Surrogate-model predictions

With surrogate r²SCAN+rVV10, we obtain for Fm-3m CoSi2(111) on P213 CoSi(111) a work of separation W_sep of 4.73 J/m^2.

Calculations on Pm-3m Ni3Si(110) on I-42d SiO2(110) with surrogate r²SCAN+rVV10 (remark: this method failed a lab check: work of separation) yield a work of separation W_sep of 1.9 J/m^2.

Calculations on bcc W (110) on top of NbAu2 (10-11) with surrogate r²SCAN+rVV10 yield a work of separation W_sep of 4.9 J/m^2.

With surrogate r²SCAN+rVV10, we obtain for Pnma ZrPtGe(100) on Fd-3m MgCu2(100) a work of separation W_sep of 3.08 J/m^2.

With surrogate r²SCAN+rVV10, we obtain for TmNiSb (110) on top of rhombohedral LaAlO3 (11-20) a work of separation W_sep of 1.45 J/m^2.

Calculations on LiC (011) on top of SrSe (100) with surrogate r²SCAN+rVV10 yield a work of separation W_sep of 0.48 J/m^2.

With surrogate r²SCAN+rVV10, we obtain for V3S (100) on top of CdTe (110) (remark: this method failed a lab check: work of separation) a work of separation W_sep of 1.42 J/m^2.

Calculations on rutile-type RuO2 (100) covered by Cr (110) with surrogate r²SCAN+rVV10 (remark: this method has passed no lab check, and failed one on pairs that react) yield a work of separation W_sep of 4.41 J/m^2.

With surrogate r²SCAN+rVV10, we obtain for Pd3Sn (111) on top of CaZn2As2 (0001) (remark: this method failed a lab check: work of separation) a work of separation W_sep of 1.45 J/m^2.

Calculations on I4/mmm MoSi2(001) on P-3m1 Nd2O3(0001) with surrogate r²SCAN+rVV10 (remark: this method failed a lab check: work of separation) yield a work of separation W_sep of 1.61 J/m^2.

Calculations on MgWO4 (010) on top of CuGaSe2 (101) with surrogate r²SCAN+rVV10 yield a work of separation W_sep of 0.39 J/m^2.

With surrogate r²SCAN+rVV10, we obtain for Fm-3m Al(111) on P-62m TaN(11-20) a work of separation W_sep of 2.03 J/m^2.

Calculations on Ga (111) on top of Ti (10-10) with surrogate r²SCAN+rVV10 yield a work of separation W_sep of 3.51 J/m^2.

With surrogate r²SCAN+rVV10, we obtain for YNi2 (111) on top of GeF2 (101) (remark: this method failed a lab check: work of separation) a work of separation W_sep of 3.3 J/m^2.

With surrogate r²SCAN+rVV10, we obtain for Ta (110) on top of ZrC (100) a work of separation W_sep of 3.6 J/m^2.

Calculations on NbIr3 (110) on top of RuSi (110) with surrogate r²SCAN+rVV10 (remark: this method failed a lab check: work of separation) yield a work of separation W_sep of 5.03 J/m^2.

With surrogate r²SCAN+rVV10, we obtain for R-3m KLaO2(0001) on F-43m BP(111)B a work of separation W_sep of 0.65 J/m^2.

Calculations on YGe3 (010) on top of NaInSe2 (10-14) with surrogate r²SCAN+rVV10 (remark: this method failed a lab check: work of separation) yield a work of separation W_sep of 1.57 J/m^2.

With surrogate r²SCAN+rVV10, we obtain for P-3m1 BaMg2As2(0001) on Fm-3m K2O(111) a work of separation W_sep of 1.43 J/m^2.

Calculations on Pd (110) on top of WN (10-12) with surrogate r²SCAN+rVV10 yield a work of separation W_sep of 4.71 J/m^2.

With surrogate r²SCAN+rVV10, we obtain for Ti5Si3 (10-10) on top of HfS3 (001) (remark: this method failed a lab check: work of separation) a work of separation W_sep of 3.47 J/m^2.

Calculations on Fm-3m Pd(100) on R-3m Ba3As2O8(01-12) with surrogate r²SCAN+rVV10 (remark: this method failed a lab check: work of separation) yield a work of separation W_sep of 0.83 J/m^2.

Calculations on Pt2Ge3 (100) on top of Ni3Sn4 (20-1) with surrogate r²SCAN+rVV10 yield a work of separation W_sep of 2.2 J/m^2.

Calculations on hexagonal NbN (10-10) on top of CdTe (110) with surrogate r²SCAN+rVV10 (remark: this method failed a lab check: work of separation) yield a work of separation W_sep of 0.31 J/m^2.

Calculations on PtSi (100) on top of LiPb (11-20) with surrogate r²SCAN+rVV10 yield a work of separation W_sep of 1.67 J/m^2.

Calculations on SrSn2As2 (0001) on top of AcOCl (001) with surrogate r²SCAN+rVV10 (remark: this method failed a lab check: work of separation) yield a work of separation W_sep of 0.25 J/m^2.

With surrogate r²SCAN+rVV10, we obtain for NbIr (101) on top of Sn2S3 (001) (remark: this method failed a lab check: work of separation) a work of separation W_sep of 2.08 J/m^2.

With surrogate r²SCAN+rVV10, we obtain for ZrSiSe (001) on top of ZnIn2Se4 (001) (remark: this method failed a lab check: work of separation) a work of separation W_sep of 0.32 J/m^2.

With surrogate r²SCAN+rVV10, we obtain for Fm-3m KCl(110) on I4/mmm OsAl2(001) a work of separation W_sep of 0.46 J/m^2.

Calculations on Nb3Au (110) on top of CaPtO3 (110) with surrogate r²SCAN+rVV10 (remark: this method failed a lab check: work of separation) yield a work of separation W_sep of 5.25 J/m^2.

Calculations on TiAl3 (001) on top of CuRhO2 (01-12) with surrogate r²SCAN+rVV10 (remark: this method failed a lab check: work of separation) yield a work of separation W_sep of 3.39 J/m^2.

With surrogate r²SCAN+rVV10, we obtain for Ni3Sn4 (001) on top of BaAgSb (10-10) (remark: this method failed a lab check: work of separation) a work of separation W_sep of 1.03 J/m^2.